Machine-learning estimates for materials that may not exist (not calculations)

We ran ML-r2SCAN+rVV10 with HSE06 band edges on Zn(0001)/YVO₄(100) and found that its n-type Schottky barrier is 0.3 eV.
We ran ML-r2SCAN+rVV10 with HSE06 band edges on Re(0001) on SrO(110) (rock salt structure) and found that its n-type Schottky barrier is 1.3 eV.
We ran ML-r2SCAN+rVV10 with HSE06 band edges on V(110)/rutile-type SiO₂(100) and found that its n-type Schottky barrier is 3.0 eV.
We ran ML-r2SCAN+rVV10 with HSE06 band edges on In(101)/BeAl₂O₄(100) and found that its n-type Schottky barrier is 4.5 eV.
When K(110)/SnO₂(101) is calculated with ML-r2SCAN+rVV10 with HSE06 band edges, the n-type Schottky barrier is -0.5 eV.
When Co(0001)/MgCO₃(10−14) is calculated with ML-r2SCAN+rVV10 with HSE06 band edges, the n-type Schottky barrier is 2.7 eV.
We ran ML-r2SCAN+rVV10 with HSE06 band edges on W(110)/corundum-type In₂O₃(01−12) and found that its n-type Schottky barrier is -0.6 eV.
When Pt(001)/CaO(001) is calculated with ML-r2SCAN+rVV10 with HSE06 band edges, the n-type Schottky barrier is 3.1 eV.
We ran ML-r2SCAN+rVV10 with HSE06 band edges on Pd(001) on Ta2O5(100) (B-type pentoxide structure) and found that its n-type Schottky barrier is 1.1 eV.
When Cu(111)/polar orthorhombic hafnia-type ZrO₂(100) is calculated with ML-r2SCAN+rVV10 with HSE06 band edges, the n-type Schottky barrier is 1.4 eV.
We ran ML-r2SCAN+rVV10 with HSE06 band edges on Zn(0001)/baddeleyite-type HfO₂(001) and found that its n-type Schottky barrier is 1.3 eV.
When CuAu(101)/polar orthorhombic hafnia-type ZrO₂(100) is calculated with ML-r2SCAN+rVV10 with HSE06 band edges, the n-type Schottky barrier is 1.5 eV.
We ran ML-r2SCAN+rVV10 with HSE06 band edges on Sb(0001) on CuAlO2(01−12) (delafossite structure) and found that its n-type Schottky barrier is 1.9 eV.
When Rh(001)/YTaO₄(010) is calculated with ML-r2SCAN+rVV10 with HSE06 band edges, the n-type Schottky barrier is 1.6 eV.
When Ag(111)/SnO₂(101) is calculated with ML-r2SCAN+rVV10 with HSE06 band edges, the n-type Schottky barrier is -0.1 eV.
When Rh(001) on ZrO2(001) (tetragonal zirconia structure) is calculated with ML-r2SCAN+rVV10 with HSE06 band edges, the n-type Schottky barrier is 1.8 eV.
When Nb(110) on ThO2(110) (fluorite structure) is calculated with ML-r2SCAN+rVV10 with HSE06 band edges, the n-type Schottky barrier is 1.9 eV.
We ran ML-r2SCAN+rVV10 with HSE06 band edges on CoAl(110)/polar orthorhombic hafnia-type ZrO₂(100) and found that its n-type Schottky barrier is 1.5 eV.
When Pt3Sn(111) on Sr-ended SrZrO3(101) (orthorhombic perovskite structure) is calculated with ML-r2SCAN+rVV10 with HSE06 band edges, the n-type Schottky barrier is 2.3 eV.
When NiAl(110) on Sn-ended CaSnO3(010) (orthorhombic perovskite structure) is calculated with ML-r2SCAN+rVV10 with HSE06 band edges, the n-type Schottky barrier is 1.1 eV.
We ran ML-r2SCAN+rVV10 with HSE06 band edges on Ir(001)/ZrO2-terminated BaZrO₃(001) and found that its n-type Schottky barrier is 2.2 eV.
We ran ML-r2SCAN+rVV10 with HSE06 band edges on CuAu(101)/CaSnO₃(001) and found that its n-type Schottky barrier is 1.1 eV.
We ran ML-r2SCAN+rVV10 with HSE06 band edges on Pt(001)/Li₂SiO₃(100) and found that its n-type Schottky barrier is 4.0 eV.
We ran ML-r2SCAN+rVV10 with HSE06 band edges on TiAl(101)/α-silicon nitride-type Si₃N₄(10−10) and found that its n-type Schottky barrier is 3.5 eV.